Estimated by a model fitted to DFT

Compound; Symmetry; Case; Method; Remark; Result
polar orthorhombic HfO2; -; silver in place of one hafnium atom next to scandium on the hafnium site; ML-predicted HSE06; shallow levels aren't counted; thermodynamic -1/-2 level above the valence band 1.25 eV
cubic Y2O3; Ia-3; complex of a Ni_Y substitution and a Na_i interstitial; surrogate HSE06; -; complex binding energy for total charge 0 0.82 eV
HfZrO4; Pc; P substituting for Hf as a nearest neighbour of Re at a site normally held by Zr, an ordered alloy; surrogate HSE06; shallow levels aren't counted; position of the -3/-4 level above the VBM 5.13 eV
4H-SiC; -; B_C-F_i pair; ML-estimated HSE06; shallow levels aren't counted; transition level above valence band (+2/+1) 0.33 eV
2H-WSe2; -; F interstitial with substitutional In on the W site as its nearest neighbour; ML-predicted HSE06; -; binding energy (Fermi level at the conduction band's bottom) -0.66 eV
zinc-blende InP; -; substitutional oxygen on the phosphorus sublattice beside an arsenic atom occupying an indium site; ML-predicted HSE06; -; stabilization energy of the pair in As_In(0) + O_P(0) + e⁻ → As_In–O_P(-1) 1.22 eV
β-Ga2O3; -; Ta on Ga's site next to interstitial F; estimated HSE06; -; binding energy of the complex formed via Ta_Ga(+2) + F_i(-1) → Ta_Ga–F_i(+1) 1.23 eV
InGaZnO4; P2/m; Sc on the Zn site paired with a Sn_Ga substitution, an ordered alloy; ML-predicted HSE06; -; binding energy for Sc_Zn(+1) + Sn_Ga(+1) → Sc_Zn–Sn_Ga(+2) -0.28 eV
monoclinic ZrO2; -; Mg_Zr-Y_Zr complex; ML-predicted HSE06; -; neutral complex dissociation energy 0.94 eV
GeO2; P42/mnm; As migration by the interstitial mechanism, rutile, charge -1; ML-r2SCAN; -; energy barrier for diffusion (excluding formation) 1.01 eV
ZrSiO4; I41/amd; 1NN complex of the Te-on-O substitution with the Mo_Zr substitutional defect; ML-estimated HSE06; shallow levels aren't counted; transition level above valence band (+6/+5) 0.01 eV
Cu2O; Pn-3m; Ta atom at an interstitial site with charge +5, cuprite; estimated HSE06; -; migration barrier 1.38 eV
rutile SnO2; P42/mnm; complex of Mg replacing a Sn atom and Ni in place of one Sn atom; ML-estimated HSE06; shallow levels aren't counted; -3/-4 level relative to the VBM 2.82 eV
α-Al2O3; R-3c; Li on Al's site next to Sn on Al's site; ML-estimated HSE06; -; binding energy with the Fermi level at the conduction band's bottom -0.57 eV
MoS2; P63/mmc; H in interstitial configuration [+1], bulk 2H; estimated r2SCAN; -; hopping barrier for long-range diffusion 0.55 eV
bixbyite In2O3; Ia-3; Be on In's site next to interstitial Fe; surrogate HSE06; -; binding energy (positive if they attract) (between neutral defects) 2.72 eV